Estimated by a model fitted to DFT

estimated HSE06 gives Mg occupying one Hf site adjacent to a single Na interstitial in monoclinic HfO2 a complex binding energy, Mg_Hf(0) + Na_i(+1) → Mg_Hf–Na_i(+1) of 0.57 eV.